# Output of a DFT surrogate (not calculations)

When a film of SrAl₄O₇(001) on ZnTe(110) is calculated with ML-r2SCAN+rVV10 (remark: this method failed a lab check), the work of separation (WoS) is 0.7 J m-2.

We ran ML-DFT (r2SCAN) on Ca₂GeBi₂O₇ [P4̄2₁m] and found that its ε_s is 20.